Estimates for ideal, clean interfaces

β′-NbRu(101)/bcc radium(110) stack | ML-predicted r2SCAN+rVV10 | ideal work of separation 1.71 J m-2
barium(110)/ditantalum silicide (101) | ML-predicted r2SCAN+rVV10 (remark: this method has passed no lab check, and failed one on pairs that react) | ideal work of separation 1.73 J m-2